This document contains no calculations or measurements, only machine-learned estimates of what each named method would give. Some random noise has been added.

ML-predicted r2SCAN predicts the segregation energy (negative when the best interface site is more stable than a site inside the semiconductor) for Au at an interstitial site at the interface of Si3Ge(001) with an overlayer of a-Ga2O3 (remark: an idealized interface; a learned potential made the glass) to be about -1.4 eV.
Going by ML-predicted HSE06, the binding energy of the complex (energy released on pairing) for neutral defects for Ga on Ge's site next to interstitial Zn in zinc-blende SiGe (F-43m, an ordered alloy) should be 1.50 eV.
The ML-predicted HSE06 value of the complex binding energy (> 0 is attractive) for neutral defects for Pt_{Ge}-Au_{Si} in zincblende Si0.5Ge0.5 (alloy in an ordered configuration) is 0.6 eV.
Turning to an interface holding S at a dose of 7.5e14 cm^-2 between molybdenum(110) and C-terminated ditungsten carbide (110) (ζ-Fe2N structure) (remark: not checked against measurements), the ML-predicted r2SCAN relaxed work of separation amounts to about 0.5 J/m^2.
Result for the a-Sc2O3/Si3Ge(001) heterointerface hosting substitutional Be (remark: an idealized interface; a learned potential made the glass), ML-predicted r2SCAN level, interface segregation energy: about -1.32 eV.
Applied to the Zr5Si3/silicon(111) heterointerface hosting an extra C atom between lattice sites (remark: an idealized interface), ML-predicted r2SCAN gives the best-site segregation energy (interface minus semiconductor interior) as about -2.6 eV.
Modelling rhodium(111) on zirconia(-111) (baddeleyite structure) with 13.5 H atoms per square nanometre between them (remark: not checked against measurements) with ML-predicted r2SCAN, one finds that the interfacial work of separation (both surfaces relaxed, impurity retained by the one that binds it more strongly) is 0.35 J/m^2.
With exchange and correlation described by ML-predicted r2SCAN, the bulk-to-interface segregation energy for a single Pd interstitial located at the silicon(111)/yttrium antimonide boundary (remark: an idealized interface) is -1.62 eV.
For Au on Ge's site next to interstitial Mo in diamond-cubic Ge (Fd-3m), ML-predicted HSE06 gives the binding energy (positive if they attract) (between neutral defects) as 1.65 eV.
Question: For one As atom in place of a host Ge atom at an interface site in the platinum/germanium(111) stack (remark: an idealized interface), what is the best-site segregation energy (interface minus semiconductor interior) in ML-predicted r2SCAN? Answer: -0.91 eV.
Next is a substitutional N impurity at the O site complexed with Nb in an interstitial position in rhombohedral perovskite LaAlO3, where ML-predicted HSE06 puts the complex binding energy (energy cost of separating the pair) for neutral defects at about 4.54 eV.
ML-predicted HSE06 | Sn on a lattice site next to interstitial C (Sn(Ge)–C(i)) in diamond-cubic germanium (Fd-3m, #227) | pairing energy for neutral pair from neutral constituents (energy cost of separating the pair) | 0.4 eV
The short answer is that the ML-predicted HSE06 pair binding energy (energy released on pairing) for neutral defects for a defect pair of a calcium-for-silicon substitution and a niobium interstitial in alpha-quartz silicon(IV) oxide (P3221, No. 154) is 10.99 eV.
With exchange and correlation described by ML-predicted r²SCAN+rVV10, the relaxed work of separation (impurity left on the energetically preferred surface) for an overlayer of gold(111) on Si-terminated lanthanum oxyorthosilicate (010) (X1 oxyorthosilicate structure) with Cl impurities at 1.0e15 cm⁻² at the buried interface (remark: this method failed a lab check: a work of adhesion's change between two substrates) is 0.85 J/m^2.
For a system consisting of the Bi_Si substitutional defect at the AuGa/SiGe(100) interface (remark: an idealized interface), the ML-predicted r2SCAN dopant segregation energy (best interface site relative to the semiconductor interior, negative if the interface is preferred) is -1.56 eV.
For reference, the ML-predicted r2SCAN energy of segregation (dopant at the optimal interface site minus dopant in the semiconductor) for the Cr interstitial at the interface that silicon(110) forms with erbium antimonide (remark: an idealized interface) is about -1.47 eV.
